| Formula | Space group | System | Functional | Remark | Transition level ε(0/−) measured from the VBM [eV] |
|---|---|---|---|---|---|
| Sr2GaTaO6 | I4/m | Mg replacing Ga | ML-r²SCAN with HSE06 band edges | further charges may be stable | 0.67 |
| Pr2Si2S7 | R-3 | Al replacing Si | ML-r²SCAN with HSE06 band edges | further charges may be stable; 4f levels left out | 0.63 |
| lithium niobite (LiNbO2) | - | Sb replacing O | ML-HSE06 | further charges may be stable | 0.86 |
| TiMg2O4 | P42/mbc | Al on Ti's site | ML-r²SCAN with HSE06 band edges | further charges may be stable | 1.25 |
| C6H3Br2OTl | P2_1/c | vacant Tl site | ML-r²SCAN+rVV10 with HSE06 band edges | further charges may be stable | 0.96 |
| KS2O3 | Cc | H interstitial defect | ML-HSE06 | further charges may be stable | 2.64 |
| NaLiGeS3 | Cc | vacant Na site | ML-HSE06 | further charges may be stable | 0.82 |
| P3N5 | P-3 | N on P's site | ML-HSE06 | further charges may be stable | 2.54 |
| SiSeS | Cmmm | Al replacing Si | ML-r²SCAN+rVV10 with HSE06 band edges | further charges may be stable | 0.95 |
| HgIn4As4Se | R3m | Li replacing Hg | ML-r²SCAN+rVV10 with HSE06 band edges | further charges may be stable | 0.01 |
| Na2LiAlH6 | R-3m | Fe on Li's site | ML-DD-RSH-CAM | further charges may be stable | 4.79 |
| Ga27As26N | P1 | Pt on N's site | ML-r²SCAN with HSE06 band edges | further charges may be stable | 0.59 |